vanadium aluminum carbide (0001)/arsenic telluride (001); ML-r2SCAN+rVV10 with HSE06 band edges (remark: this method failed a lab check); electron Schottky barrier: 0.04 eV
MnPd(110)/magnesium antimonate (101); ML-r2SCAN+rVV10 with HSE06 band edges (remark: this method failed a lab check); electron Schottky barrier: 0.25 eV
titanium nitride (100)/barium ditelluride (100); ML-r2SCAN+rVV10 with HSE06 band edges (remark: this method failed a lab check); electron Schottky barrier: 0.59 eV
tungsten carbide (10-10)/RbTmS₂(0001), fit 2; ML-r2SCAN+rVV10 with HSE06 band edges (remark: this method failed a lab check; 4f levels left out); electron Schottky barrier: 2.92 eV
cubic tantalum nitride (100)/RbNdS₂(10-14); ML-r2SCAN+rVV10 with HSE06 band edges (remark: this method failed a lab check; 4f levels left out); electron Schottky barrier: 0.39 eV
Im-3m Ta(100) on I-42d AgGaTe2(101); ML-r2SCAN+rVV10 with HSE06 band edges (remark: this method failed a lab check); electron Schottky barrier: 0.53 eV
C2/m Ni3Sn4(001) on I4/mmm OsAl2(001); ML-r2SCAN+rVV10 with HSE06 band edges (remark: this method failed a lab check); electron Schottky barrier: 0.44 eV
Nb₄N₅(100)/magnesium fluoride (110); ML-r2SCAN+rVV10 with HSE06 band edges (remark: this method failed a lab check); electron Schottky barrier: 2.21 eV
Pnma ZrGe(110) on F-43m CdS(111)A, fit 2; ML-r2SCAN+rVV10 with HSE06 band edges (remark: this method failed a lab check); electron Schottky barrier: 0.30 eV
niobium phosphide (101)/hafnium oxide (011) (Pbca); ML-r2SCAN+rVV10 with HSE06 band edges (remark: this method failed a lab check); electron Schottky barrier: 1.95 eV
platinum(100)/barium hexafluorotitanate (11-20); ML-r2SCAN+rVV10 with HSE06 band edges (remark: this method failed a lab check); electron Schottky barrier: 1.25 eV
dimolybdenum nitride (001)/monoclinic hafnium oxide (111); ML-r2SCAN+rVV10 with HSE06 band edges (remark: this method failed a lab check); electron Schottky barrier: 1.46 eV
NiMnSb(100)/zinc telluride (100), fit 2; ML-r2SCAN+rVV10 with HSE06 band edges (remark: this method failed a lab check); electron Schottky barrier: 1.42 eV
zirconium diboride (10-11)/AlInAs₂(100) [zincblende (110)], fit 2; ML-r2SCAN+rVV10 with HSE06 band edges (remark: this method failed a lab check); electron Schottky barrier: 0.42 eV
Ti₃O(10-10)/tetragonal hafnium oxide (001); ML-r2SCAN+rVV10 with HSE06 band edges (remark: this method failed a lab check); electron Schottky barrier: 1.47 eV
molybdenum(100)/AlInP₂(100) [zincblende (110)]; ML-r2SCAN+rVV10 with HSE06 band edges (remark: this method failed a lab check); electron Schottky barrier: 1.07 eV